Learned estimates of DFT results (not simulated directly).

The (100) surface of Cd3ZnSe4 (P-43m) was studied in ML-r2SCAN+rVV10, where its ionization potential (IP) equals 5.7 eV.
Y2O2IBr (101) (P4mm, tetragonal) was studied in ML-r2SCAN+rVV10, where its ionization potential (IP) equals 5.9 eV.
C17H15N3 (111) (P-1, triclinic) was studied in ML-r²SCAN, where its ionization potential (IP) equals 5.1 eV.
Mg3BeS4 (100) (P-43m, cubic) was studied in ML-r2SCAN+rVV10, where its ionization potential (IP) equals 6.1 eV.